Output of a DFT surrogate (not calculations).

| Compound | Symmetry | System | Functional | Remark | Ionisation energy [eV] |
|---|---|---|---|---|---|
| Sr2SiSe2S2(110) surface | Ama2 | from the bulk band edges | ML-HSE06 | - | 6.70 |
| Cu2CdSnTe3Se | Cm | (510) surface, from the bulk band edges | ML-r2SCAN | - | 5.00 |
| Hg2Cd8Y15Rb3Te52(11-1) surface | P2_1/m | from the bulk band edges | ML-HSE06 | - | 5.07 |
| zinc telluride(100) surface | - | from the bulk band edges | ML-HSE06 | - | 5.41 |
| strontium calcium sulfide Sr4CaS5 | R-3m | (10-14) surface, from the bulk band edges | ML-r²SCAN+rVV10 | - | 4.87 |
| Na2Sr2MoO6 | C2/m | (010) surface, from the bulk band edges | ML-HSE06 | - | 5.18 |
| Nd2Mn2O3Se2 | I4/mmm | (114) surface, from the bulk band edges | ML-r2SCAN | 4f levels left out | 4.02 |
| Ba3Ca4Se7 | Immm | (107) surface, from the bulk band edges | ML-r2SCAN | - | 4.58 |
| scandium tungsten oxide Sc6WO12 | R-3 | (11-20) surface, from the bulk band edges | ML-r2SCAN | - | 5.13 |
| calcium lanthanum thorium nitride CaLa2ThN4 | I4/mmm | (001) surface, from the bulk band edges | ML-r2SCAN | - | 2.58 |
| Sr4Sb2O(001) surface | I4/mmm | from the bulk band edges | ML-HSE06 | - | 3.94 |
| sodium silver fluoride NaAgF4 | I4/mcm | (112) surface, from the bulk band edges | ML-HSE06 | - | 10.46 |
| Li2AsO4(211) surface | P4_122 | from the bulk band edges | ML-r2SCAN | - | 7.15 |
| calcium iridium fluoride CaIrF6 | R-3 | (10-11) surface, from the bulk band edges | ML-HSE06 | - | 8.27 |
| cesium sodium nitride Cs3Na2N15 | Pmna | (010) surface, from the bulk band edges | ML-r2SCAN | - | 4.92 |
| barium cerium telluride Ba3CeTe7 | Imm2 | (010) surface, from the bulk band edges | ML-r²SCAN+rVV10 | - | 4.74 |